# Surrogate-model predictions for real and hypothetical materials (not simulated directly)

crystal & symmetry & theory & G [GPa] \\
\hline
Hg$_2$NaK$_3$As$_2$I$_{12}$ & P2/m & ML-r2SCAN+rVV10 & 6.3 \\
Tm12PdPt2Rh & Pm-3 & ML-DFT-r2SCAN & 25.2 \\
Ni$_7$Li$_3$Te$_2$P$_2$ & Cmc2$_1$ & ML-DFT-r2SCAN & 41.6 \\
KAu4P2 & P3m1 & ML-DFT-r2SCAN & 19.2 \\
CaGeS$_2$ & P$\bar{1}$ & ML-DFT-r2SCAN & 25.7 \\
Ti$_4$CaO$_{10}$ & I4$_1$/a & ML-DFT-r2SCAN & 50 \\
Mg5In2Ga3Pt2 & Fmmm & ML-DFT-r2SCAN & 28.2 \\
Ta$_3$SF$_7$ & C222$_1$ & ML-r2SCAN+U & 27.8 \\
Ca$_2$SrF$_6$ & I4/mmm & ML-DFT-r2SCAN & 40.3 \\
In$_{31}$ZnAs$_{31}$Po & R3m & ML-DFT-PBEsol & 25.9 \\
V$_3$CsGeO$_{10}$ & P2$_1$/c & ML-r2SCAN+rVV10 & 26.1 \\
WCs$_2$O$_2$F$_4$ & C2/c & ML-r2SCAN+rVV10 & 11.9 \\
Rh$_2$Si$_2$Se & P6mm & ML-r2SCAN+rVV10 & 53 \\
PdCo$_{12}$ScMg & Amm2 & ML-DFT-r2SCAN & 65 \\
In$_2$Pd$_2$Co$_4$Sc$_3$Ge & Immm & ML-DFT-r2SCAN & 64 \\
La$_{10}$Ge$_4$Te$_{12}$S$_3$ & P4/mbm & ML-DFT-r2SCAN & 29.2 \\